C3H10Ni2N2Se2 [Cmc21] by ML-hybrid DFT (HSE06) → predicted energy gap 2.53 eV